## IrBa3O6 (P2_1/c)
ML-r2SCAN results
hole effective mass mp*: 5.0 m_0

## Sn2MnBaS6 (C2/c)
ML-r2SCAN results
hole effective mass mp*: 2.98 m_0

## ZrMg4N4 (Cmc2_1)
ML-r2SCAN, averaged at 300 K, over all directions results
direction-averaged hole mass: 2.42 m_0

## Sn2NiFeNb2 (I-42d)
ML-r2SCAN results
hole effective mass mp*: 1.71 m_0

## Bi2TiCa8P2S18 (P-3)
ML-r2SCAN results
hole effective mass mp*: 2.41 m_0

## RhNa6O6 (R-3)
ML-r2SCAN results
hole effective mass mp*: 12.2 m_0

## Pt3Sr2O8 (C2/m)
ML-r2SCAN results
hole effective mass mp*: 2.92 m_0

## La3WO6 (R-3)
ML-r2SCAN+U results
hole effective mass mp*: 8.9 m_0

## C9H21CuIN3 (P-1)
ML-r2SCAN+rVV10 results
hole effective mass mp*: 15.1 m_0

## VTl2Se2F (P2_1/m)
ML-r2SCAN results
hole effective mass mp*: 1.21 m_0

## CoVTaO6 (P-1)
ML-r2SCAN+U results
hole effective mass mp*: 6.4 m_0

## Pa2CoMg2O8 (C2/c)
ML-r2SCAN+U results
hole effective mass mp*: 6.9 m_0

## In2MnTe3S (P1)
ML-r2SCAN+rVV10 results
hole effective mass mp*: 0.95 m_0

## CdYKCl6 (P-31c)
ML-r2SCAN+rVV10 results
hole effective mass mp*: 10.2 m_0

## VInRuBr6Cl5 (P42/m)
ML-r2SCAN+rVV10 results
hole effective mass mp*: 5.5 m_0

## NaVO5As (P2_1/c)
ML-r2SCAN+U results
hole effective mass mp*: 8.7 m_0